Calculated results with some random noise added

## wurtzite BeO, Cr_i migration, q=+3, unpaired electrons: 3
approximate r2SCAN results
Em in the (0 0 1) plane: 1.67 eV

## La2O3 (P-3m1), C migration by the interstitial mechanism, hexagonal, charge -2
approximate HSE06 results
Em in the (0 0 1) plane: 1.96 eV